Machine-learning estimates, not calculations

According to ML-estimated r2SCAN+rVV10, the IrGe(011)/Sr3P4(010) interface (remark: this method failed a lab check: work of separation) has a work of separation of 1.38 J/m².
According to ML-estimated r2SCAN+rVV10, the Cs(111)/hexagonal CdS(0001)A interface (remark: this method failed a lab check: work of separation) has a work of separation of 1.08 J/m².
According to ML-estimated r2SCAN+rVV10, P63/mmc Ru(10-11) on P63/mmc Os(0001) has a work of separation of 6.33 J/m².
At the ML-estimated r2SCAN+rVV10 level, the InGaO3(0001)/Al4C3(0001) interface shows a work of separation of 1.26 J/m².
At the ML-estimated r2SCAN+rVV10 level, P63/mmc Re(10-10) on Pnma FeB(001) shows a work of separation of 4.12 J/m².
At the ML-estimated r2SCAN+rVV10 level, P63/mmc MoSe2(0001) on Fm-3m LiF(100) shows a work of separation of 0.3 J/m².
According to ML-estimated r2SCAN+rVV10, the NbRu(101)/BaHI(001) interface (remark: this method failed a lab check: work of separation) has a work of separation of 0.83 J/m².
At the ML-estimated r2SCAN+rVV10 level, the ZrRu(100)/Zr2InN(0001) interface shows a work of separation of 4.89 J/m².
At the ML-estimated r2SCAN+rVV10 level, the Ta5B6(010)/TiB2(10-11) interface shows a work of separation of 4.64 J/m².
According to ML-estimated r2SCAN+rVV10, I41/amd YSi2(001) on Fm-3m ZrC(100) has a work of separation of 2.28 J/m².
According to ML-estimated r2SCAN+rVV10, the Hf3AlN(010)/TaRu(110) interface has a work of separation of 4.92 J/m².
According to ML-estimated r2SCAN+rVV10, the PbS(100)/RbDyS2(0001) interface has a work of separation of 0.21 J/m².
At the ML-estimated r2SCAN+rVV10 level, Im-3m Nb(110) on Pnma YAlO3(100) (remark: this method failed a lab check: work of separation) shows a work of separation of 1.95 J/m².
According to ML-estimated r2SCAN+rVV10, the Ta2AlC(0001)/MgSiN2(010) interface (remark: this method failed a lab check: work of separation) has a work of separation of 2.97 J/m².
According to ML-estimated r2SCAN+rVV10, the ScSb(100)/Pd3Sn(100) interface has a work of separation of 3.05 J/m².
At the ML-estimated r2SCAN+rVV10 level, Pt(111) deposited on S-terminated Ti2SC(0001) (211 MAX structure) (remark: this method has passed no lab check, and failed one on pairs that react) shows a work of separation of 1.88 J/m².
According to ML-estimated r2SCAN+rVV10, the MgO(100)/ZnIn2Se4(001) interface has a work of separation of 0.65 J/m².
According to ML-estimated r2SCAN+rVV10, Au(111) deposited on YF3(001) (β-YF3 structure) (remark: this method failed a lab check: a work of adhesion's change between two substrates) has a work of separation of 0.51 J/m².
According to ML-estimated r2SCAN+rVV10, P4/nmm Ta2Se(001) on R-3m PtCoO2(01-12) has a work of separation of 0.68 J/m².
At the ML-estimated r2SCAN+rVV10 level, Pm-3m Ti3InN(111) on R3m ZrCl2(0001) (remark: this method failed a lab check: work of separation) shows a work of separation of 0.31 J/m².
According to ML-estimated r2SCAN+rVV10, the Pt2B(0001)/ZrTe(10-10) interface has a work of separation of 1.53 J/m².
At the ML-estimated r2SCAN+rVV10 level, the GaAs(111)B/ThO2(111) interface shows a work of separation of 0.95 J/m².
According to ML-estimated r2SCAN+rVV10, the TiSb2(110)/YSe(100) interface has a work of separation of 1.29 J/m².
According to ML-estimated r2SCAN+rVV10, the SrTl(110)/AlB2-type YSi2(10-10) interface has a work of separation of 1.49 J/m².
According to ML-estimated r2SCAN+rVV10, Pnma Cr3C2(001) on I41/amd YSi2(001) has a work of separation of 4.05 J/m².
At the ML-estimated r2SCAN+rVV10 level, the TiH2(112)/TiGa3(001) interface shows a work of separation of 2.35 J/m².
According to ML-estimated r2SCAN+rVV10, the BaF2(110)/cubic CuI(110) interface has a work of separation of 0.41 J/m².
At the ML-estimated r2SCAN+rVV10 level, the ZrB2(10-11)/LaRu2(111) interface shows a work of separation of 3.17 J/m².
According to ML-estimated r2SCAN+rVV10, the Ni2Si(101)/MgAu(100) interface has a work of separation of 2.7 J/m².
According to ML-estimated r2SCAN+rVV10, the CuTe(001)/LaPd3(111) interface has a work of separation of 1.22 J/m².
According to ML-estimated r2SCAN+rVV10, the CuInSe2(110)/As2S3(010) interface has a work of separation of 0.32 J/m².
According to ML-estimated r2SCAN+rVV10, P42/mnm SnO2(100) on Immm Na2PtO2(010) has a work of separation of 1.14 J/m².